Surrogate-model predictions for real and hypothetical materials.

At the ML-r²SCAN+rVV10 level, amorphous Ga91As9 oxide (remark: a learned potential made the glass) shows a formation energy of -2.0 eV/atom.

According to ML-r²SCAN+rVV10, amorphous Hf29Si28Zr25Mg18 oxide (remark: a learned potential made the glass) has a formation energy of -3.4 eV/atom.